These calculated values have been blurred a little, so none is exact

According to approximate HSE06 hybrid DFT, an indium–strontium defect pair (In<sub>Hf</sub>–Sr<sub>Hf</sub>) in m-hafnium dioxide (remark: the host may rearrange around In_Hf–Sr_Hf(-1)) has a trap level E<sub>t</sub> − E<sub>v</sub> (-/3-) of 1.76 eV.